Neural-network predictions for possibly hypothetical materials (not calculations).

We ran ML-r2SCAN+rVV10 on a-Al₀.₄₃Si₀.₂₉P₀.₂Li₀.₀₈O₁.₇₆₅ (remark: a learned potential made the glass) and found that its Young's modulus (Y) is 77 GPa.
We ran ML-r2SCAN and r2SCAN+rVV10 on KCdBr₃ [Pm-3m] and found that its electronic part of the relative permittivity (ε_el) is 3.63.
When AuGa₂ISe₂ [I-4m2] is calculated with ML-HSE, the electronic part of the relative permittivity (ε_el) is 7.16.
We ran ML-r2SCAN+rVV10 on a-Nb₀.₆₈Zr₀.₃₂O₂.₃₄ (remark: a learned potential made the glass) and found that its gravimetric density is 4.68 g cm⁻³.
We ran ML-RPBE on a (112) slab of FePt₅Sr₂ [P4/mmm] and found that its DFT (RPBE) adsorption energy for H* is -0.66 eV.
We ran ML-r²SCAN on HfMoC₂ [Pbcm] and found that its bulk modulus B_0 is 299 GPa.
When InAlP₂(001) covered by YPd₃ is calculated with ML-r²SCAN, the interface energy per unit area is 0.08 J/m^2.
We ran ML-DD-RSH-CAM on Si on the Ca site in CaSiP₂ [P-3] (remark: further charges may be stable) and found that its donor level (+/0) above E_v is 0.96 eV.
When cubic NbN(100)/CaF₂(110) is calculated with ML-r2SCAN+rVV10 with HSE06 band edges (remark: this method failed a lab check), the n-SBH is 2.33 eV.
When Bi(0001) on La2SiO5(−101) (X1 oxyorthosilicate structure) is calculated with ML-r2SCAN+rVV10 (remark: this method failed a lab check), the interfacial work of separation is 0.36 J/m^2.
When Ca₃Sn₃Ge₆Se₈S₄ [P-1] is calculated with ML-r2SCAN+rVV10, the formation energy from the elements is -0.83 eV per atom.
When Al₃Sc(111)/C(111) (diamond structure) is calculated with ML-r2SCAN+rVV10 with HSE06 band edges, the n-SBH is 3.88 eV.
When amorphous Zr81W19 oxide is calculated with ML-r2SCAN+rVV10 (remark: a learned potential made the glass), the formation energy relative to the pure elements is -3.31 eV per atom.
When ZnO(000-1) covered by V₃Sb is calculated with ML-r2SCAN with HSE06 band edges (remark: this method failed a lab check), the n-SBH is 0.10 eV.
We ran ML-r2SCAN+rVV10 on the KMgF₃(110)/CuInS₂(110) interface (remark: this method failed a lab check) and found that its interfacial work of separation is 0.77 J/m^2.
When RaOsF₆ [R-3] is calculated with ML-HSE, the electronic part of the relative permittivity (ε_el) is 2.50.
When the (111) surface of Fe4CrNi3P4 [Pm] is calculated with ML-r²SCAN, the surface formation energy is 1.59 J/m^2.
We ran ML-r2SCAN+rVV10 on h-BN monolayer supported on Td-WTe₂ and found that its unrelaxed interfacial cleavage energy is 0.25 J/m^2.
When amorphous As75Y13Ti6Al6 oxynitride with 5% N is calculated with ML-r²SCAN (remark: a learned potential made the glass), the energy of formation (E_form) is -2.17 eV per atom.
We ran ML-r2SCAN+rVV10 on a-SiAlOxNy (Si:Al = 81:19, O:N = 89:11) (remark: a learned potential made the glass) and found that its gravimetric density is 2.42 g cm⁻³.
We ran ML-r2SCAN+rVV10 with HSE06 band edges on CuAu(101)/HfO₂(101) (tetragonal zirconia structure) and found that its n-SBH is 2.52 eV.
We ran ML-r²SCAN on largely disordered Pb₃Ti on a-HfSiO₄, with 7 O/nm² at the interface (remark: a learned potential made the glass) and found that its work of separation with slabs frozen at the interface geometry is 1.98 J/m^2.
When ordered BaMg₀.₅Zn₁.₅Al₂ [P-4m2] is calculated with ML-r²SCAN, the predicted band gap is 0.00 eV.
We ran ML-r²SCAN on a (100) slab of Ba₈Hf₉As₂P₁₅ [Cmmm] and found that its surface formation energy is 0.60 J/m^2.